Properties predicted by machine learning for possibly hypothetical materials (not simulated directly)

| Compound | Symmetry | System | Functional | Remark | Result |
|---|---|---|---|---|---|
| Cmcm Pd3Te2(010) on Pnma NdRhO3(001) | - | - | ML-r2SCAN+rVV10 with HSE06 band edges | this method failed a lab check; 4f levels left out | n-type SBH 1.14 eV |
| V4C3N | Pm-3m | - | ML-r2SCAN meta-GGA | - | mean linear CTE at 300 K 7.8 ×10⁻⁶ K⁻¹ |
| Hf2SiSe2 | R-3m | - | ML-r2SCAN meta-GGA | - | formation energy per atom -1.17 eV per atom |
| monolayer WSi2N4 on TiN(100) | - | - | ML-r2SCAN+rVV10 | - | Wad (unrelaxed) 0.46 J/m^2 |
| Au (001)/fluorite-structured BaF2 (111) | - | - | ML-r2SCAN+rVV10 with HSE06 band edges | - | n-type SBH 4.36 eV |
| Ra4Ba4PtSn7O24 | P-3m1 | - | ML-HSE06 hybrid DFT | - | estimated band gap 2.11 eV |
| Zn3Al12Si | P4/mmm | - | ML-r2SCAN meta-GGA | - | B0 90 GPa |
| ScB2 on AlGaSb2(001) | - | - | ML-r2SCAN with HSE06 band edges | this method failed a lab check | n-type SBH 0.44 eV |
| Pt2ZnSn2 | Pmmn | - | ML-DFT (PBEsol) | - | B0 135 GPa |
| SrPo2Se2 | C2 | - | ML-HSE06 hybrid DFT | - | optical dielectric constant 13.9 |
| Eu(OH)Br | C2/m | one oxygen and one bromine atom with their lattice sites swapped, charge: 0 | ML-r2SCAN meta-GGA | - | defect formation energy E_form of a closely spaced antisite pair 2.56 eV |
| Hf2P | Pnma | (013) slab | ML-r2SCAN meta-GGA | - | surface energy 1.89 J/m^2 |
| CdZnSbAs | P2_12_12_1 | - | ML-GW (G0W0@r2SCAN) | - | estimated band gap 0.57 eV |
| V (110)/α-MoB-structured MoB (112) | - | - | ML-r2SCAN+rVV10 | this method failed a lab check | work of separation 5.30 J/m^2 |
| Ag2ScAsSe4 | Iba2 | vacancy on the Sc sublattice, at the chemical potential limit most favorable to the defect | ML-r2SCAN with HSE06 band edges | further charges may be stable | formation energy ΔEf with the Fermi level at the center of the bandgap 0.07 eV |
| Ag2ZnSnSe2S2 | P2_1 | (100) slab | an ML model of the study of adsorption in HSE06+D4 (starting from r2SCAN+rVV10's structures) | - | O adsorption energy (HSE06+D4) 2.14 eV |